Machine-learning estimates, not calculations

Crystal, Space group, System, Functional, Binding energy Eb (positive if bound) for Na_Mg^{×} + K_i^{•} → (Na_Mg-K_i)^{•} [eV]
MgO, Fm-3m, Na on Mg's site next to interstitial K, surrogate HSE, 0.26